{"compound": "TiCa4Sb2O12", "space_group": "P63mc, hexagonal", "method": "ML-r2SCAN", "bulk elastic modulus [GPa]": 118}
{"compound": "C4H8N2O2S", "space_group": "P-1, triclinic", "method": "ML-r2SCAN+rVV10", "predicted band-gap energy [eV]": 3.42}